# Surrogate-model predictions for real and hypothetical materials

compound  symmetry  method  binding energy per atom relative to free atoms (SOC included) [eV/atom]
Hf$_{6}$TaBi$_{2}$  P-62m, no. 189  ML-r²SCAN  5.37
AgSnSb$_{2}$O$_{4}$  P2/m, no. 10  ML-r2SCAN+rVV10  4.00
Co$_{2}$Ni$_{2}$CuZn  Ibam, no. 72  ML-r²SCAN  3.98
Mg9MnGa6Ag5Sn  Amm2  ML-r²SCAN  2.51
Ti$_{6}$Pt$_{5}$Al  P2/m, no. 10  ML-r²SCAN  5.70
CrAg$_{2}$Ir  Amm2, no. 38  ML-r²SCAN  3.83
BiV$_{3}$O$_{9}$  C222$_{1}$, no. 20  ML-r²SCAN  5.42
La2Ga6In  P-3m1  ML-r²SCAN  3.51
LaNi$_{2}$Zn$_{4}$  P4$_{2}$/mnm, no. 136  ML-r²SCAN  2.99
ThNiSi$_{3}$  Cmmm, no. 65  ML-r²SCAN  5.50
GaTa$_{4}$O$_{4}$Se$_{4}$  F-43m, no. 216  ML-r2SCAN+rVV10  6.11
AsSr$_{2}$IrO$_{6}$  R3, no. 146  ML-r²SCAN  4.96
SiIrTe  P2$_{1}$/c, no. 14  ML-r²SCAN  4.86
ZrCuInAl  Pmmm, no. 47  ML-r²SCAN  4.23
Ru$_{3}$Ir  I4/mmm, no. 139  ML-r²SCAN  6.16
Y$_{9}$Hf$_{5}$Nb$_{6}$  P6/mmm, no. 191  ML-r²SCAN  5.15